Estimates, from a fitted model

compound | ML-estimated band gap [eV]
Ni7Te6O18F2 (R-3) is 3.3
Ag<sub>0.0095</sub>Li<sub>0.0005</sub>Bi<sub>2</sub>SeS<sub>2</sub> (Pnma) is 0.80
Rb<sub>3</sub>EuCl<sub>6</sub> is 3.0
Na<sub>0.03</sub>Li<sub>2.97</sub>PS<sub>4</sub> is 3.6
Ta7Sr3S19 is 1.1
LiZrP<sub>6</sub> (Cmce) is 0.9
EuZnInPSe<sub>2</sub> is 1.6
Sr2CuS2Cl2 is 1.7
Zn<sub>3</sub>Co<sub>2</sub>Si<sub>6</sub>O<sub>18</sub> is 4.0
CuCClP is 2.9
Tb(AgTe)<sub>3</sub> is 0.60
FeSeO<sub>3</sub> is 2.6
FeAsSe<sub>3</sub> is 0.78
CdGa<sub>4</sub>As<sub>4</sub>O is 1.2
K<sub>1.9</sub>Rb<sub>0.1</sub>ReH<sub>9</sub> is 5.7
BaCuSe3Cl is 1.5
SmYO<sub>3</sub> is 5.4
Yb<sub>2</sub>GeSe<sub>5</sub> is 1.3
BiCuOS<sub>0.42</sub>Se<sub>0.58</sub> (P4/nmm) is 0.9
La<sub>2</sub>SnSe<sub>4</sub> is 1.2
Ca2ZnO2K2Te2 is 2.8
CuGa0.1Al0.9S2 is 3.3
CaScGaO<sub>4</sub> (R-3m) is 5.3
CaZn<sub>2</sub>P<sub>0.75</sub>N<sub>1.25</sub> is 1.7